# Neural-network predictions for materials that may not exist

- double-layer Al₂Te₂Se: ML-r2SCAN+rVV10 (remark: this method failed a lab check) work of separation 0.228 J/m²
- double-layer YCBr: ML-r2SCAN+rVV10 (remark: this method failed a lab check) work of separation 0.226 J/m²
- double-layer MnGa₂S₄: ML-r2SCAN+rVV10 (remark: this method failed a lab check) work of separation 0.298 J/m²
- bilayer NbSe2I2: ML-r2SCAN+rVV10 (remark: this method failed a lab check) work of separation 0.232 J/m²
- double-layer AgIBr: ML-r2SCAN+rVV10 (remark: this method failed a lab check) work of separation 0.248 J/m²
- double-layer LuCuGa₂Se₆: ML-r2SCAN+rVV10 (remark: this method failed a lab check) work of separation 0.305 J/m²
- double-layer InS: ML-r2SCAN+rVV10 (remark: this method failed a lab check) work of separation 0.244 J/m²
- double-layer VO(OH)₂: ML-r2SCAN+rVV10 (remark: this method failed a lab check) work of separation 0.933 J/m²
- double-layer CdPb₂O₂Cl₂: ML-r2SCAN+rVV10 (remark: this method failed a lab check) work of separation 0.358 J/m²
- double-layer Ta₂AsS₂: ML-r2SCAN+rVV10 (remark: this method failed a lab check) work of separation 0.385 J/m²
- double-layer SiBi₂Se₄: ML-r2SCAN+rVV10 (remark: this method failed a lab check) work of separation 0.290 J/m²
- bilayer TiBI: ML-r2SCAN+rVV10 (remark: this method failed a lab check) work of separation 0.326 J/m²
- bilayer Ca(OH)2(H2O): ML-r2SCAN+rVV10 (remark: this method failed a lab check) work of separation 0.580 J/m²
- bilayer CoNiS4: ML-r2SCAN+rVV10 (remark: this method failed a lab check) work of separation 0.791 J/m²
- double-layer MgCu₃Cl₂(OH)₆: ML-r2SCAN+rVV10 (remark: this method failed a lab check) work of separation 0.740 J/m²
- double-layer P₂Te₅: ML-r2SCAN+rVV10 (remark: this method failed a lab check) work of separation 0.304 J/m²
- bilayer TaS2Cl2: ML-r2SCAN+rVV10 (remark: this method failed a lab check) work of separation 0.228 J/m²
- bilayer TiPSe3: ML-r2SCAN+rVV10 (remark: this method failed a lab check) work of separation 0.275 J/m²
- bilayer RuOI2: ML-r2SCAN+rVV10 (remark: this method failed a lab check) work of separation 0.290 J/m²
- bilayer FeGa2S4: ML-r2SCAN+rVV10 (remark: this method failed a lab check) work of separation 0.263 J/m²
- bilayer TiO3: ML-r2SCAN+rVV10 (remark: this method failed a lab check) work of separation 0.403 J/m²
- double-layer FeI₂: ML-r2SCAN+rVV10 (remark: this method failed a lab check) work of separation 0.216 J/m²
- double-layer Mn₂PTe₂: ML-r2SCAN+rVV10 (remark: this method failed a lab check) work of separation 0.367 J/m²
- bilayer SrPS3: ML-r2SCAN+rVV10 (remark: this method failed a lab check) work of separation 0.230 J/m²
- double-layer ThNI: ML-r2SCAN+rVV10 (remark: this method failed a lab check) work of separation 0.277 J/m²
- double-layer TaOBr₂: ML-r2SCAN+rVV10 (remark: this method failed a lab check) work of separation 0.234 J/m²
- bilayer InBr3: ML-r2SCAN+rVV10 (remark: this method failed a lab check) work of separation 0.176 J/m²
- double-layer BiSBr: ML-r2SCAN+rVV10 (remark: this method failed a lab check) work of separation 0.244 J/m²
- double-layer HgNb₂S₄: ML-r2SCAN+rVV10 (remark: this method failed a lab check) work of separation 0.375 J/m²
- bilayer MoNiTe4: ML-r2SCAN+rVV10 (remark: this method failed a lab check) work of separation 0.385 J/m²
- bilayer NbS3: ML-r2SCAN+rVV10 (remark: this method failed a lab check) work of separation 0.337 J/m²
- double-layer InSeI: ML-r2SCAN+rVV10 (remark: this method failed a lab check) work of separation 0.205 J/m²